Surrogate-model predictions

We ran estimated HSE06 on Mg on Hf's site next to Na on Hf's site in baddeleyite-type HfO2 (remark: shallow levels aren't counted) and found that its E_C − ε(0/-1) is 4.83 eV.